1. svabite (calcium arsenate fluoride): ML-r2SCAN static dielectric constant ε_0 10.7
2. K2CrH4 [P42/mnm]: ML-r2SCAN and r2SCAN+rVV10 static dielectric constant ε_0 6.49
3. Ga10Sb3As3Se3S3 [Pmm2]: ML-r2SCAN and r2SCAN+rVV10 static dielectric constant ε_0 12.3
4. CuNiFe4O8 (copper nickel iron oxide) [C2/m]: ML-r2SCAN+U and HSE06 static dielectric constant ε_0 13.4
5. BaZn(CO3)2 [R3]: ML-r2SCAN and r2SCAN+rVV10 static dielectric constant ε_0 10.2
6. monocalcium silicate (CaSiO3) [P21/c]: ML-r2SCAN static dielectric constant ε_0 7.7
7. Sc2PdPtSb2 (scandium palladium platinum antimonide) [Pm]: ML-r2SCAN static dielectric constant ε_0 20.6
8. La4Er3InS12 [R3c]: ML-r2SCAN+rVV10 static dielectric constant ε_0 20.3